Predictions of a model fitted to DFT for known or invented materials.

When Ba4PbO6 in R-3c is calculated with ML-HSE, the estimated smallest direct band-gap energy Eg,dir is 3.42 eV.
When the (132) face of Hf₂VO₅ in C2/c, #15 (from the bulk band edges) is calculated with ML-r2SCAN+U, the E_vac − E_CBM is 2.01 eV.
We ran ML-r²SCAN on Ni5Au6Ga in Immm and found that its vF,rms is 3.89 ×10⁵ m/s.
When Fe₂CoB in Pnma, #62 is calculated with ML-r²SCAN, the opaque-surface solar absorptance α_sol is 39.0 %.
We ran ML-r2SCAN+rVV10 on FrCs₃Y₄Co₄Se₁₂ in Cmcm, #63 and found that its mean atomic volume is 28.7 Å3/atom.
We ran ML-r²SCAN on Ca₂Nb₃Tl₂P₃O₁₈ in P2₁, #4 and found that its vibrational Helmholtz free energy at 100 K is 74.7 meV per atom.
We ran ML-r2SCAN+rVV10 on YZr₄MnTe₈ in Amm2, #38 and found that its density ρ is 6.61 g/cm3.
When HfRuC in P6̄2m, #189 is calculated with ML-r²SCAN, the vF,rms is 4.52 ×10⁵ m/s.